Estimates, from a fitted model

# ML-estimated high-frequency dielectric constant; ML-estimated Young's modulus [GPa]
Mg₂Nb₄Co₆SiO₂₀ = 4.5 182
RbV₂.₉₁Al₀.₀₉Cd₃O₁₁ = 3.9 90
NaPO₂ = 2.5 49.0
Nb₂CoPb₃O₉ = 6.0 136
hexagonal Zn₀.₈₁Fe₀.₁₉S [P6₃mc, hexagonal] = 5.5 80
VAlO₄ = 3.8 179
trigonal O₀.₄Se₀.₆ [P3₂21, trigonal] = 5.2 26.3
SnNF = 4.3 173